Estimates, from a fitted model

Columns: ML-estimated bandgap [electronvolts]; ML-estimated bulk modulus B [GPa]; ML-estimated average volume per atom [Å³/atom]; ML-estimated formation enthalpy [eV per atom]; ML-estimated total thermal conductivity [W m⁻¹ K⁻¹]
TiNO 1.7 195 10.64 -2.2 7.2
Ag0.95Cu0.05YSe1.6S0.2Te0.2 1.6 58 24.2 -1.4 0.52
Zn0.365Ga0.453S0.97Se0.03 3.4 57 20.6 -1.0 4.20
CsEr0.96Tm0.04CdTe3 1.8 19.9 36.6 -1.2 0.65
P2S3 (diphosphorus trisulfide) 3.1 13.7 23.1 -0.25 2.91
Na2Tm2Ti3O10 3.4 150 11.61 -3.3 1.81
Ni(SiP)3 1.1 103 16.63 -0.35 7.8
LaP0.08As0.92 0.39 80 28.7 -1.7 2.34